| Crystal | Space group | Functional | Index of refraction at 589 nm |
|---|---|---|---|
| LaNaP2S6 | P-31c, No. 163 | ML-r2SCAN shifted to the HSE06 gap | 2.3 |